Estimates, from a fitted model

# ML-estimated refractive index; ML-estimated atomic volume Ω [Å³ per atom]
Cs2MgMo2H12S14 = 1.99 20.3
La2Pd2O7 = 2.68 13.00
BiCl2.31Br0.69 (space group Pnma) = 2.21 28.3
Cs10Mn3Si5P12 = 2.56 30.4
TiTm₄Cd₂S₁₀ = 2.63 22.1
K₃TiF₆ = 1.39 16.92
TiCuHIrO₅ = 2.49 10.25
KS4Re = 2.41 25.6
Cd2GaP2Br2N5 = 2.10 15.80
Tl3S4I = 2.84 28.6
SrCl₂Ta₂O₇ = 1.92 16.40
Sr₄NdO(BO₃)₃ = 1.74 13.95
Cs₁.₉₈Fe₂Cu₁.₀₂O₆ = 2.12 17.13
Te₀.₆Pb₀.₄Co₀.₂Nb₀.₄Ti₀.₄O₃ = 2.49 13.97
CsHfGaO₄ (space group Pbcm, orthorhombic) = 1.80 17.24
Sr₉Ca₂As₃PtN₅ = 2.83 24.3
Ba₂Ce₂Eu₁₂I₁₈O₉ = 2.13 31.0
Ba3Fe2Ge3O12 (space group Ia-3d) = 1.89 14.62
Nd₁.₉Pr₀.₁Zr₂O₇ = 2.07 13.87
Cd₀.₉₆In₂Mg₀.₀₄S₄ = 2.54 22.6
Rb₂Ca₂Mo₀.₆S₂.₄O₁₂ = 1.60 15.73
NaSc(GeSe₃)₂ = 2.66 25.9
Ba₃Al₀.₇Ga₀.₃S₄Br (space group Pnma, orthorhombic) = 2.12 28.2
Sr₃Ga₂Ge₃O₁₂ = 1.80 12.76